Surrogate-model predictions

[ML-r2SCAN+rVV10] PbS(100)/As2Se3(010): work of separation (WoS) = 0.3 J/m2
[ML-r2SCAN+rVV10] CoSi2(110)/Nb3Sn(110): work of separation (WoS) = 4.3 J/m2
[ML-r2SCAN+rVV10] Zr5Te6(11-20)/NbSe3(001): work of separation (WoS) = 1.1 J/m2
[ML-r2SCAN+rVV10] Ta2C(10-10)/PtIn2(111): work of separation (WoS) = 3 J/m2
[ML-r2SCAN+rVV10] P-62m Pt2Ge(10-11) on Fm-3m MgO(100) (remark: this method failed a lab check: work of separation): work of separation (WoS) = 0.9 J/m2
[ML-r2SCAN+rVV10] NbO(100)/Gd3BiO3(100) (remark: this method failed a lab check: work of separation): work of separation (WoS) = 2.1 J/m2
[ML-r2SCAN+rVV10] Er(10-10)/AlB2-type YSi2(10-11): work of separation (WoS) = 2.6 J/m2
[ML-r2SCAN+rVV10] TiW(110) [bcc (110)]/TaIrTe4(001): work of separation (WoS) = 1.6 J/m2
[ML-r2SCAN+rVV10] Cmc21 Cs2S3(110) on R-3m CdCl2(0001): work of separation (WoS) = 0.2 J/m2
[ML-r2SCAN+rVV10] Pm-3m LaMg(110) on Fm-3m Al(100): work of separation (WoS) = 2.1 J/m2
[ML-r2SCAN+rVV10] Imma BaAg2(011) on I4/mcm Nb5Si3(101): work of separation (WoS) = 1.8 J/m2
[ML-r2SCAN+rVV10] Fe(100)/NiSi(111): work of separation (WoS) = 4.4 J/m2